# Predictions of a model fitted to DFT for known or invented materials

ML-DD-RSH-CAM gives V_{P} in orthorhombic Ba₅P₂S₂ in Ima2, #46 (remark: further charges may be stable) a trap level E_t − E_v (+1/0) of 1.98 eV. ML-DFT-r2SCAN predicts that a (11-20) slab of rhombohedral ordered Hg₀.₅Mg₀.₅Te in R3m, #160 has a valence band maximum below the vacuum level of 5.51 eV. ML-DFT-r2SCAN predicts that Sr8Zr9Co6Ir2Au5 in Pmmm has a K_0 of 64 GPa. ML-r2SCAN+rVV10 with HSE06 band edges predicts that a tetragonal BaWO₄(101)/rhombohedral SrCN₂(01-12) stack, lattice match 2 has a VBO (BaWO₄ relative to SrCN₂) of -2.40 eV.